| Compound | Space group | Theory | ρ(300 K) [μΩ·cm] |
|---|---|---|---|
| Fe3Ge4 | R-3m | ML-r2SCAN | 48 |
| SrVCoP2 | I-4m2 | ML-r2SCAN | 61 |
| GdBe3Hf12C4N12 | Im-3m | ML-r2SCAN | 21.6 |
| Ca2Ga3BiPt2 | P2_1/c | ML-PBEsol with spin–orbit coupling | 41.0 |
| FeNi2 | I4/mcm | ML-PBEsol | 2.36 |
| Pd2PtAgAu4 | P-31m | ML-r2SCAN | 4.47 |
| CaAu2Ga2 | P4/nmm | ML-PBEsol with spin–orbit coupling | 27.1 |
| YRu2As2 | I4/mmm | ML-r2SCAN | 35.6 |